Surrogate-model predictions

When Al0.38Hf0.35Nb0.27O1.228N0.478 glass is calculated with ML-r²SCAN+rVV10 (remark: a learned potential made the glass), the E_form is -2.74 eV atom⁻¹. When amorphous Sb69Ti19Mg12 oxide is calculated with ML-r²SCAN+rVV10 (remark: a learned potential made the glass), the E_form is -1.94 eV atom⁻¹. We ran ML-r²SCAN+rVV10 on amorphous Si44Ga30Sr26 oxide (remark: a learned potential made the glass) and found that its E_form is -2.81 eV atom⁻¹. When glassy Co47Fe23Ta7Si23 (at.%) is calculated with ML-r2SCAN meta-GGA (remark: a learned potential made the glass), the E_form is -0.13 eV atom⁻¹. When amorphous Ge37As24Se25Te14 is calculated with ML-r²SCAN+rVV10 (remark: a learned potential made the glass), the E_form is -0.01 eV atom⁻¹. We ran ML-r²SCAN+rVV10 on (TiO2)0.55(P2O5)0.17(HfO2)0.281 glass (remark: a learned potential made the glass) and found that its E_form is -3.15 eV atom⁻¹. When (HfO2)0.492(TiO2)0.302(Ta2O5)0.117(ZrO2)0.089 glass is calculated with ML-r²SCAN+rVV10 (remark: a learned potential made the glass), the E_form is -3.46 eV atom⁻¹. When amorphous Fe76Si18P6 is calculated with ML-r2SCAN meta-GGA (remark: a learned potential made the glass), the E_form is -0.10 eV atom⁻¹. We ran ML-r²SCAN+rVV10 on (Y2O3)0.25(SiO2)0.475(SnO2)0.275 glass (remark: a learned potential made the glass) and found that its E_form is -3.03 eV atom⁻¹. We ran ML-r²SCAN+rVV10 on (BaO)0.958(Ta2O5)0.042 glass (remark: a learned potential made the glass) and found that its E_form is -2.88 eV atom⁻¹. When amorphous Bi60Hf25Nb15 oxide is calculated with ML-r²SCAN+rVV10 (remark: a learned potential made the glass), the E_form is -2.26 eV atom⁻¹. When amorphous Si19In16Se65 is calculated with ML-r²SCAN+rVV10 (remark: a learned potential made the glass), the E_form is -0.46 eV atom⁻¹.